Surrogate-model predictions for possibly hypothetical materials

[ML-r2SCAN, quasi-harmonic to first order] Zr2Mn3Fe [Ama2]: direction-averaged linear expansion coefficient αL(300 K) computed with the r2SCAN functional = 10.8 10⁻⁶/K
[ML-r2SCAN, quasi-harmonic to first order] Pd₆WZn [P-6m2]: direction-averaged linear expansion coefficient αL(300 K) computed with the r2SCAN functional = 11.7 10⁻⁶/K
[ML-r2SCAN] full-Heusler AlMnCo₂: mean linear CTE at room temperature = 10.5 10⁻⁶/K
[ML-r2SCAN, quasi-harmonic to first order] EuB₂N [R-3m]: direction-averaged linear expansion coefficient αL(300 K) computed with the r2SCAN functional = 7.1 10⁻⁶/K
[ML-r2SCAN+rVV10, quasi-harmonic to first order] Ta₃Nb₄ [Cm]: direction-averaged linear expansion coefficient αL(300 K) computed with the r2SCAN functional = 6.7 10⁻⁶/K
[ML-r2SCAN, quasi-harmonic to first order] Hf2Al4C5 [R-3m]: direction-averaged linear expansion coefficient αL(300 K) computed with the r2SCAN functional = 5.8 10⁻⁶/K
[ML-r2SCAN] palmierite-type barium orthovanadate: mean linear CTE at room temperature = 15.2 10⁻⁶/K
[ML-r2SCAN, quasi-harmonic to first order] Ag₇Sc₇LuLiO₁₆ [R-3m]: direction-averaged linear expansion coefficient αL(300 K) computed with the r2SCAN functional = 5.9 10⁻⁶/K